Neural-network predictions for possibly hypothetical materials.

When SrGaF₅ (P2₁2₁2₁) is calculated with ML-DFT-r2SCAN, the size of hydrostatic d is 0.00 pC/N.
When Mn₇AlTe₈ (P4̄2₁c) is calculated with ML-r²SCAN+rVV10 and r²SCAN, the size of hydrostatic d is 0.00 pC/N.
We ran ML-DFT-r2SCAN on Ag₅ScF₈ (C2) and found that its size of hydrostatic d is 0.97 pC/N.
We ran ML-r²SCAN+rVV10 and r²SCAN on silicon monosulfide (SiS) (C2) and found that its size of hydrostatic d is 3.39 pC/N.